# Predictions of a model fitted to DFT for real and hypothetical materials (not calculations)

| formula | space group | system | functional | remark | result |
|---|---|---|---|---|---|
| (121)-oriented Mg₂C₃ surface | Pnnm, #58 | - | ML-r²SCAN | - | E_vac − E_VBM 3.94 eV |
| Ti₂HfC₃ | Pnma, #62 | - | ML-r²SCAN | - | formation enthalpy -0.99 eV per atom |
| Ca3HfSi2O9 | P21/c | - | ML-r²SCAN | - | estimated energy band gap 5.43 eV |
| interface of β-In₀.₅Al₁.₅O₃ with β-In₀.₂₅Al₀.₇₅GaO₃ on a (2̄01) β-AlIn₀.₂₅Ga₀.₇₅O₃ substrate | - | - | an ML model of a dielectric-dependent hybrid+SOC | this method failed a lab check | valence-band offset (β-Al₁.₅In₀.₅O₃ minus β-Al₀.₇₅In₀.₂₅GaO₃) -0.09 eV |
| interface of CaHfO₃ with BaSn₀.₂₅Hf₀.₇₅O₃ on a (001) LaAlO₃ substrate | - | - | an ML model of a dielectric-dependent hybrid+SOC | this method failed a lab check | conduction-band offset (BaHf₀.₇₅Sn₀.₂₅O₃ minus CaHfO₃) -0.58 eV |
| SrSc2S4 | Pnma | Zr on Sc's site | ML-HSE06 | further charges may be stable | (0/-) CTL above the VBM 2.52 eV |
| WSSe monolayer (Se side down)/TiN(110) interface | - | - | ML-r2SCAN+rVV10 | - | unrelaxed work of separation W_sep 0.95 J/m^2 |
| ZrMo2 on ZnO(000-1) | - | - | ML-r2SCAN with HSE06 band edges | this method failed a lab check | φBn 0.14 eV |